formula; symmetry; theory; remark; result
Ru3Si2Ta2; R3m, rhombohedral; ML-r²SCAN; -; hole mass 0.63 m_e
a-SiO2/strontium oxide/a-HfO2 heterostructure with an interlayer cation sheet density of 3.6×10¹⁴ cm⁻²; -; ML-r²SCAN; "a learned potential made the glass; this method failed a lab check; the HfO2 is largely crystalline"; threshold shift -1.148 V
CuS4Si8Zr6 (100); Cmcm, orthorhombic; ML-r²SCAN; -; work function 4.56 eV
CaI6La2 (001); C2/m, monoclinic; ML-r²SCAN+rVV10; -; surface energy 0.14 J/m2